Estimates, from a fitted model

Columns: ML-estimated modulus of compression [GPa]; ML-estimated atomic volume Ω [Å³]; ML-estimated formation enthalpy [eV/atom]; ML-estimated shear modulus [GPa]; ML-estimated Debye temperature [K]
LaCo4Sb12 (Im-3): 92 22.6 -0.28 60 310
Co$_{4}$Au: 178 12.32 0.06 68 340
AlCu$_{3}$: 131 12.40 -0.18 45 330
Zn$_{0.8}$Fe$_{0.2}$Se: 60 22.7 -0.76 25 260
rhodium monosulfide (RhS): 165 14.80 -0.47 67 410
MgNi$_{3}$N: 159 10.91 -0.30 66 340
ordered AgSe$_{0.5}$S$_{1.5}$: 31.4 21.6 -0.10 11 180
In$_{1.92}$Pd$_{0.08}$O$_{3}$: 179 12.84 -1.9 62 420
MnPdF6 (R-3m): 25.8 12.66 -2.1 22 290
Ga1.92MoP0.08: 148 15.41 -0.21 73 360
V$_{0.1}$Nb$_{0.9}$C$_{0.87}$: 281 11.43 -0.69 190 710
Ti3Ni2N: 203 12.39 -0.9 90 480
TiCuW: 189 14.80 -0.07 80 370
Lu7Cu: 54 27.1 -0.11 28 190
Na$_{3}$In$_{3}$As$_{2}$F$_{18}$: 23.7 14.75 -2.6 12 230
Ir0.69Ru0.31 (P63/mmc): 337 13.91 -0.02 220 450